# Predictions of a model fitted to DFT for known or invented materials (not simulated directly)

ML-r2SCAN+rVV10 predicts that the sodium tin antimonide NaSn₂Sb₂ (space group R3̄m, #166) has a rms Fermi velocity of 5.54 ×10⁵ m/s.

ML-r2SCAN shifted to the HSE06 gap + SOC predicts that the calcium bismuth telluride Ca₄Bi₂Te₇ (space group R3̄m, #166) has a refractive index at 589 nm (across c) of 3.98.

ML-DFT (r2SCAN) predicts that BaSc12As6O28 (space group R-3) (at 300 K) has a median free path (heat carriers) of 35.9 nm.

ML-DFT (r2SCAN) gives V2Ru3Be (space group P4/mmm) an interband ε2 (3 eV) of 32.5.

ML-DFT (r2SCAN) gives BaSnGeO₅ (space group C2/c, #15) a refractive index of 1.89.

ML-r2SCAN+rVV10 shifted to the HSE06 gap gives RbAsS₂ (space group P1̄, #2) a refractive index at 589 nm of 2.38.

ML-DFT (r2SCAN) gives the Al-Mg-Pd-Zn compound AlMgPd₄Zn₂ (space group R3̄m, #166) a states at Fermi level of 0.380 per eV per atom.

ML-DFT (r2SCAN) gives the francium sodium copper phosphide FrNa₂Cu₃P₂ (space group R3̄m, #166) an electronic polarisability of 27.6 Å³ per formula unit.

ML-DFT (r2SCAN) predicts that Zr2NiAl (space group P-1) has a highest plasma frequency of 2.83 eV.

ML-DFT (r2SCAN) gives the point defect V_Pt× in platinum boride Pt₆B (space group C2/c, #15) a change of the net moment by a vacancy of -0.001 μB.

ML-DFT (r2SCAN) predicts that the lead hafnium molybdenum oxide Pb₁₅Hf₁₆MoO₄₈ (space group P1, #1) has a largest atomic moment of 1.37 μB.

ML-r2SCAN shifted to the HSE06 gap gives AgAsS (space group Pnma, #62) an onset of direct absorption at 10 per μm of 1.73 eV.